## Bi2NiO4 [P4/ncc, tetragonal]
ML-r2SCAN results
vibrational free energy F_vib at T = 100 K: 49.8 meV atom⁻¹